# ML estimates for materials that may not exist

Fm-3m Ac(110) on I4/mmm Ba2HfS4(001) | ML-r2SCAN+rVV10 with HSE06 band edges (remark: this method failed a lab check) | n-type Schottky barrier -0.87 eV
cubic ScB12 (100) on a tetragonal CdZnTe2 (112) [zincblende (110)] substrate | ML-r2SCAN+rVV10 with HSE06 band edges (remark: this method failed a lab check) | n-type Schottky barrier 0.72 eV
P-3m1 ZrTe2(0001) on P-3m1 ZrSe2(0001) | ML-r2SCAN+rVV10 with HSE06 band edges (remark: this method failed a lab check) | n-type Schottky barrier 0.28 eV
tetragonal TiSb2 (101) on a vacancy-ordered double perovskite Cs2ZrCl6 (111) substrate | ML-r2SCAN+rVV10 with HSE06 band edges (remark: this method failed a lab check) | n-type Schottky barrier 0.87 eV
bcc W (100) on a rhombohedral Ba2NF (0001) substrate | ML-r2SCAN+rVV10 with HSE06 band edges (remark: this method failed a lab check) | n-type Schottky barrier 1.10 eV
fcc Pd (100) on an orthorhombic PtO2 (100) substrate | ML-r2SCAN+rVV10 with HSE06 band edges (remark: this method failed a lab check) | n-type Schottky barrier 0.97 eV
trigonal Ni2In3 (0001) on a rhombohedral Bi2Te3 (0001) substrate | ML-r2SCAN+rVV10 with HSE06 band edges (remark: this method failed a lab check) | n-type Schottky barrier -0.74 eV
L12 VIr3 (111) on a tetragonal NiSi3P4 (102) substrate | ML-r2SCAN+rVV10 with HSE06 band edges (remark: this method failed a lab check) | n-type Schottky barrier 0.40 eV